Values estimated by a neural network for possibly hypothetical materials (not simulated directly).

Crystal; Space group; Case; Method; Remark; Result
Ni3Mo3W6Se8S4; R3m; -; ML-r2SCAN; -; K_0 74 GPa
monolayer ZrSe2 in contact with Pt3Sn(111); -; -; ML-r²SCAN+rVV10 with HSE06 band edges; this method failed a lab check; Schottky barrier to the conduction band 0.33 eV
Sc4TiN3; P63/mmc; -; ML-r2SCAN; -; K_0 141 GPa
CoGe3Sb3; P1; -; ML-r²SCAN+rVV10; -; formation energy 0.01 eV per atom
cubic ZnS(110) grown on Ge(110); -; -; ML-r²SCAN+rVV10; this method failed a lab check; work of separation 1.41 J/m²
half-Heusler MnIrSn; -; (211)-oriented surface; ML-r2SCAN; -; γ_surf 1.44 J/m²
H-terminated diamond(001)–TaRh3 interface; -; -; ML-r²SCAN with HSE06 band edges; this method failed a lab check; Schottky barrier to the conduction band 4.65 eV
Mo5Ge3(101) grown on ZrOS(110); -; -; ML-r²SCAN+rVV10; this method failed a lab check; work of separation 1.82 J/m²
non-crystalline W0.55Sn0.45O2.55; -; -; ML-r2SCAN; a learned potential made the glass; static relative permittivity 11.6
non-crystalline B0.54Ta0.4Ti0.06O1.93; -; -; an ML model of a learned potential; -; specific mass 4.52 g/cc
Ti5GeSi2; Cmcm; -; ML-r2SCAN; -; unscreened plasma frequency 2.53 eV
Cs2Rb3Pr9Sc6O5; P3m1; -; ML-r2SCAN; -; elastic shear modulus 10.5 GPa
C12H16FSeO4; P-1; -; ML-r²SCAN+rVV10; -; m_h* 10.6 m_0
ScRhAgCu; Pmmm; -; ML-r2SCAN; -; unscreened plasma frequency 3.43 eV
Fe5GaGe2; Cmcm; -; ML-r2SCAN; -; predicted band-gap energy 0.00 eV
LiGe3O2W2; P21/m; -; ML-r2SCAN; -; formation energy -0.85 eV per atom
Ca2CdFe2As2O2; I4/mmm; (105)-oriented surface; ML-r2SCAN; -; γ_surf 0.87 J/m²
TiAl(101)–KCl(110) (rock salt structure) interface; -; -; ML-r²SCAN+rVV10 with HSE06 band edges; -; Schottky barrier to the conduction band 1.62 eV
amorphous Si85Ta10Y5 oxide; -; -; ML-r2SCAN; a learned potential made the glass; energy of formation (E_form) -2.96 eV per atom
Na2Mg2US6; C2/m; (31-2)-oriented surface; ML-r2SCAN; -; γ_surf 0.34 J/m²
NiTe4; P4/ncc; -; ML-HSE06; -; predicted band-gap energy 0.00 eV
mercuric iodate; P21/c; -; ML-r²SCAN+rVV10; -; K_0 37.0 GPa
CoAl2SeO8; Cmmm; -; ML-r²SCAN+U; -; predicted band-gap energy 0.68 eV
Mg6Ti2V4Pd2Au; Cmc21; -; ML-r2SCAN; -; elastic shear modulus 39.6 GPa